## Rb4HgAs2 (space group No. 166)
ML-r2SCAN+SOC results
r2SCAN E_g w/ SOC: 0.86 eV

## Ag2Al2SSe3 (space group No. 5)
ML-r2SCAN+SOC results
r2SCAN E_g w/ SOC: 1.95 eV